Surrogate-model predictions

{"formula": "B2 TbMg(110) on top of α-W(110)", "xc": "ML-predicted r2SCAN+rVV10", "work of separation [J m-2]": 3.1}
{"formula": "orthorhombic TiP₂S₆(100) on top of tetragonal BaTe₂(101)", "xc": "ML-predicted r2SCAN+rVV10", "work of separation [J m-2]": 0.3}